Estimates for ideal, clean interfaces

Q: What does surrogate r2SCAN+rVV10 give for Pm-3m Mg3NF3(100) on R-3m NiCl2(0001)?
A: The ideal work of separation is 0.43 J/m².

Q: What does surrogate r2SCAN+rVV10 give for the Pt₂Ge₃(201)/Rb₂PtCl₆(100) interface (remark: this method failed a lab check: work of separation)?
A: The ideal work of separation is 0.33 J/m².

Q: What does surrogate r2SCAN+rVV10 give for the TaB₂(0001)/Sc₃InN(100) interface?
A: The ideal work of separation is 3.8 J/m².

Q: What does surrogate r2SCAN+rVV10 give for Pm-3m Sc3InN(110) on Immm Li2PdO2(001) (remark: this method failed a lab check: work of separation)?
A: The ideal work of separation is 2.72 J/m².

Q: What does surrogate r2SCAN+rVV10 give for the AlF₃(011̄2)/ZnO₂H₂(001) interface?
A: The ideal work of separation is 1.89 J/m².

Q: What does surrogate r2SCAN+rVV10 give for the CoSn₂(110)/K₃Bi(0001) interface (remark: this method failed a lab check: work of separation)?
A: The ideal work of separation is 0.86 J/m².

Q: What does surrogate r2SCAN+rVV10 give for the Li(111)/AlF₃(0001) interface (remark: this method failed a lab check: work of separation)?
A: The ideal work of separation is 1.65 J/m².

Task: estimate the surrogate r2SCAN+rVV10 result for the Ti₂GaN(0001)/Lu(101̄1) interface.
Answer: ideal work of separation 3.32 J/m²

Q: What does surrogate r2SCAN+rVV10 give for I41/amd WB(001) on Immm LiC(101) (remark: this method failed a lab check: work of separation)?
A: The ideal work of separation is 1.08 J/m².

Task: estimate the surrogate r2SCAN+rVV10 result for the BaI₂(001)/SrGeTeO₆(0001) interface.
Answer: ideal work of separation 1.16 J/m²

Task: estimate the surrogate r2SCAN+rVV10 result for Bi(0001) on Y2Si2O7(111) (thortveitite structure) (remark: this method failed a lab check: a work of adhesion's change between two substrates).
Answer: ideal work of separation 0.35 J/m²

Q: What does surrogate r2SCAN+rVV10 give for P-3m1 PtSe2(0001) on P6222 NbGe2(0001)?
A: The ideal work of separation is 1.05 J/m².

Task: estimate the surrogate r2SCAN+rVV10 result for the RbHoSe₂(0001)/Rb₂PbCl₆(111) interface.
Answer: ideal work of separation 0.49 J/m²

Task: estimate the surrogate r2SCAN+rVV10 result for the TbN(100)/MnTe(0001) interface.
Answer: ideal work of separation 0.47 J/m²

Task: estimate the surrogate r2SCAN+rVV10 result for the TaSi₂(101̄1)/RuSi(100) interface (remark: this method failed a lab check: work of separation).
Answer: ideal work of separation 3.51 J/m²

Task: estimate the surrogate r2SCAN+rVV10 result for the Ni(100)/IrSi(101) interface.
Answer: ideal work of separation 4.15 J/m²

Q: What does surrogate r2SCAN+rVV10 give for the AuZn(111)/Mg₃Sb₂(0001) interface (remark: this method failed a lab check: work of separation)?
A: The ideal work of separation is 1.86 J/m².

Q: What does surrogate r2SCAN+rVV10 give for the Bi(0001)/KLaS₂(101̄1) interface (remark: this method failed a lab check: work of separation)?
A: The ideal work of separation is 0.3 J/m².

Q: What does surrogate r2SCAN+rVV10 give for Sr(001) on Pd2Si(10−11) (Fe2P structure) (remark: this method has passed no lab check, and failed one on pairs that react)?
A: The ideal work of separation is 2.04 J/m².

Q: What does surrogate r2SCAN+rVV10 give for P63/mmc Hf2S(10-12) on Fm-3m SrTe(100) (remark: this method failed a lab check: work of separation)?
A: The ideal work of separation is 1.09 J/m².

Task: estimate the surrogate r2SCAN+rVV10 result for the RuSe₂(100)/Pb₂ZrTiO₆(110) [perovskite (100)] interface.
Answer: ideal work of separation 0.79 J/m²

Q: What does surrogate r2SCAN+rVV10 give for a Pd(111) coating on BiOCl(001) (matlockite type) (remark: this method failed a lab check: a work of adhesion's change between two substrates)?
A: The ideal work of separation is 0.6 J/m².

Task: estimate the surrogate r2SCAN+rVV10 result for Pnnm PtGe2(110) on R-3m Bi2Te2S(0001) (remark: this method failed a lab check: work of separation).
Answer: ideal work of separation 0.33 J/m²

Q: What does surrogate r2SCAN+rVV10 give for the TiB₂(101̄1)/TaNi₃(001) interface?
A: The ideal work of separation is 4.62 J/m².

Task: estimate the surrogate r2SCAN+rVV10 result for P6/mmm TaB2(10-11) on Fm-3m BaF2(110) (remark: this method failed a lab check: work of separation).
Answer: ideal work of separation 0.87 J/m²

Task: estimate the surrogate r2SCAN+rVV10 result for the LuRh₂(100)/cubic ZnS(110) interface (remark: this method failed a lab check: work of separation).
Answer: ideal work of separation 1.92 J/m²

Task: estimate the surrogate r2SCAN+rVV10 result for the SrMg₂Sb₂(0001)/GaPO₄(0001) interface.
Answer: ideal work of separation 2.34 J/m²

Task: estimate the surrogate r2SCAN+rVV10 result for the KSnAs(101̄0)/Na₃P(0001) interface.
Answer: ideal work of separation 0.62 J/m²

Task: estimate the surrogate r2SCAN+rVV10 result for the CoGa₃(001)/NaCl(100) interface (remark: this method failed a lab check: work of separation).
Answer: ideal work of separation 0.32 J/m²

Q: What does surrogate r2SCAN+rVV10 give for the Mo₅Ge₃(101)/Ta₂N(101̄0) interface?
A: The ideal work of separation is 4.61 J/m².

Q: What does surrogate r2SCAN+rVV10 give for the TiH₂(112)/trigonal Si₃N₄(101̄0) interface (remark: this method failed a lab check: work of separation)?
A: The ideal work of separation is 2.26 J/m².

Q: What does surrogate r2SCAN+rVV10 give for Pnma SrRuO3(100) on Fm-3m Pb(110)?
A: The ideal work of separation is 1.17 J/m².